Estimates for ideal, clean interfaces

YPt2 (111) on a SrPd5 (11-21) substrate; ML-r2SCAN+rVV10; work of separation W_sep 3.2 J m-2